Estimates, from a fitted model

For each compound: ML-estimated elastic stiffness constant C12 [gigapascals]; ML-estimated Debye temperature θ_D [K]; ML-estimated atomic volume Ω [Å³]; ML-estimated formation enthalpy [eV/atom]
Ga₂Ge₃Pt₃O₁₂: 133, 445, 11.17, -1.55
CsTaO3: 52, 264, 17.42, -2.87
Cs₁.₉₄Rb₀.₀₆HfF₆: 13.9, 178, 19.82, -3.69
MgAs: 37.0, 323, 21.7, -0.59
AlO: 121, 656, 12.22, -2.82
K2TiRu2Br12: 10.7, 127, 30.9, -1.04
HgAs: 32.3, 148, 24.3, 0.02
Lu₀.₇Sc₀.₃: 34.4, 200, 28.1, -0.12